Machine-learning estimates, not calculations

## W(110)/BiOCl(001) (matlockite type)
ML-r2SCAN+rVV10 results
remark: this method failed a lab check: a work of adhesion's change between two substrates
work of separation: 0.6 J/m²

## rhombohedral NiS(10$\bar{1}$1) with a CrB-type TaB(010) overlayer
ML-r2SCAN+rVV10 results
work of separation: 4.01 J/m²

## face-centered cubic Al(100) with an orthorhombic Cr$_{3}$C$_{2}$(001) overlayer
ML-r2SCAN+rVV10 results
work of separation: 3.93 J/m²

## hexagonal Si$_{3}$N$_{4}$(10$\bar{1}$0) with a monoclinic LaTaO$_{4}$(001) overlayer
ML-r2SCAN+rVV10 results
work of separation: 2.14 J/m²

## monoclinic Pb$_{2}$O$_{3}$(10$\bar{2}$) with an orthorhombic NbB(111) overlayer
ML-r2SCAN+rVV10 results
remark: this method failed a lab check: work of separation
work of separation: 3.3 J/m²

## hexagonal ZnO(10$\bar{1}$0) with a MgCu2-type ZrW$_{2}$(111) overlayer
ML-r2SCAN+rVV10 results
remark: this method failed a lab check: work of separation
work of separation: 2.94 J/m²

## Al(001) on V-ended V2AlC(0001) (211 MAX structure)
ML-r2SCAN+rVV10 results
remark: this method has passed no lab check, and failed one on pairs that react
work of separation: 4.26 J/m²

## P63/m PrBr3(11-20) on P63/mmc Na3Sb(0001)
ML-r2SCAN+rVV10 results
work of separation: 0.32 J/m²